## W5NbSi12(001) surface in P-1
ML-r²SCAN results
adsorption energy of NH3 by r2SCAN: -1.13 eV

## ZrLaN in P4/nmm, (101) surface
ML-RPBE results
adsorption energy of N by RPBE: -2.48 eV

## CaBe2N2(112) surface in I4/mcm
an ML model of the study of adsorption in HSE06 (starting from r2SCAN's structures) results
adsorption energy of S by HSE06: -0.94 eV

## Hf4PdCr3(0001) surface in R-3m
an ML model of the study of adsorption in HSE06 (starting from r2SCAN's structures) results
adsorption energy of O by HSE06: -2.91 eV

## LiLa2PtO6(110) surface in P21/c
ML-RPBE results
adsorption energy of O by RPBE: 2.32 eV

## InMo2N3(001) surface in P21
ML-RPBE results
adsorption energy of C by RPBE: 3.69 eV

## Pt2Cu3Au(101) surface in P4/mmm
ML-RPBE results
adsorption energy of N by RPBE: 1.06 eV

## PbZrO3(110) surface in I4/m
an ML model of the study of adsorption in HSE06 (starting from r2SCAN's structures) results
adsorption energy of OH by HSE06: 1.94 eV

## NaTlUS3(10-1) surface in P21/m
ML-RPBE results
adsorption energy of OH by RPBE: 0.16 eV

## MgSi2B12(010) surface in Pbcm
an ML model of the study of adsorption in HSE06+D4 (starting from r2SCAN's structures) results
adsorption energy of O by HSE06+D4: -1.52 eV

## SmPdSn in Pnma, (310) surface
ML-r²SCAN results
adsorption energy of H by r2SCAN: -0.54 eV

## MgNbMoO4(110) surface in P4122
an ML model of the study of adsorption in HSE06 (starting from r2SCAN's structures) results
adsorption energy of H by HSE06: -0.49 eV